Crystal  Symmetry  Functional  avg. mh* [m₀]
silver bromide (AgBr)  Fm-3m, cubic  ML-r²SCAN+rVV10, without spin-orbit coupling, averaged at 300 K, over all directions  0.7